GaAs0.875P0.125/In0.3125Ga0.6875P on GaAs(001) | ML-HSE06 with spin–orbit coupling (remark: this method failed a lab check) | VBO (GaAs0.875P0.125 relative to In0.3125Ga0.6875P): 0.36 eV
ZnSe/CdxMg1−xS (x = 0.6875) interface, (001) orientation, at the in-plane lattice constant of In0.5625Al0.4375As | ML-HSE06 with spin–orbit coupling (remark: this method failed a lab check) | VBO (ZnSe relative to Cd0.6875Mg0.3125S): 0.90 eV
Rh(111) on HfGeO4(001) (scheelite structure) | ML-r²SCAN+rVV10 with HSE06 band edges | Schottky barrier height for electrons: 2.33 eV
Ni3P2Y in Pmmn, orthorhombic, (0 2 1) slab | ML-r2SCAN | γ_surf: 1.50 J/m²